At the ML model of a learned potential level, a-Ge20Te9S71 (at.%) shows a density of 2.7 g/cm³.
At the ML-r2SCAN+rVV10 level, GaNaTe2 (I4/mcm) (remark: without LO-TO splitting) shows a highest zone-center phonon of 231 cm⁻¹.
According to ML-r2SCAN+rVV10 with HSE06 band edges, Ag(001)/MgSiN2(010) has an electron barrier of 2.9 eV.
According to ML-r2SCAN, Al3H4F5 (C2/c) has a hole mass of 2.0 m_e.
According to ML-r2SCAN with HSE06 band edges, a S_{i} center in C8H11N3O3S (Pm) (at the defect's most favorable μ limit) (remark: further charges may be stable) has a formation energy with Fermi level in mid gap of 1.4 eV.
At the ML-r2SCAN+U level, Cs3P3Cl2O6F4 (Pnma) shows a formation energy of -2.5 eV per atom.
At the ML-r2SCAN+rVV10 level, a-Al2O3–TiO2–WO3 (29 mol% Al2O3, 40 mol% TiO2, 31 mol% WO3) (remark: a learned potential made the glass) shows a Young's modulus of 93 GPa.
At the ML-r2SCAN level, a (110)-oriented surface of IrMgNaH6 (F-43m) shows an adsorption energy of HCOO by r2SCAN of -1.2 eV.